Machine-learning estimates (not simulated directly).

With ML-r²SCAN+rVV10 with HSE06 band edges, we obtain for a film of fcc Au (111) on tetragonal SnO₂ (100), coincidence cell 2 (remark: this method failed a lab check) an electron Schottky barrier of -0.23 eV.